Wherever a method is named below, the value is a machine-learned estimate of what it would give, not a calculation or measurement. Some random noise has been added.

If you need the relaxed adhesion energy (work per area to split the interface, minimized over which surface keeps the impurity) for CuPd(110) on SiO2(111) (α-cristobalite structure) with 1.9 atoms of Si per square nanometre where the two meet (remark: not checked against measurements), ML-predicted r2SCAN gives about 0.56 J/m².
ML-predicted HSE06 predicts the total complex binding energy (summed formation energies of the neutral constituents minus that of the neutral cluster) for a vacancy whose nearest neighbours include three Ga and one Mg in germanium to be about 3.5 eV.
ML-predicted r2SCAN predicts the interface segregation energy (lowest-energy interface site minus semiconductor bulk site) for the Cu_i defect at an interface site in the C49-TiSi2/SiGe(001) stack (remark: an idealized interface) to be -1.8 eV.
The ML-predicted HSE06 functional places the pair stabilization energy (energy saved by combining two neutral defects into a neutral complex) for silicon containing Au on the Si sublattice and one Bi atom in place of a host Si atom as nearest neighbours at about 1.6 eV.
The short answer is that the ML-predicted HSE06 defect-pair binding energy for a defect pair in silicon with an extra B atom between lattice sites next to Na on a host lattice site (remark: all defects neutral) is about 4.65 eV.
ML-predicted r2SCAN+rVV10 separation energy per unit area (after relaxation, impurity kept on the side that minimizes the energy) for Mo(110) bonded to tetragonal zirconia-type ZrO2(101) with Cl impurities at 1.0e15 cm⁻² in between (remark: this method failed a lab check: a work of adhesion's change between two substrates): 0.69 J/m².
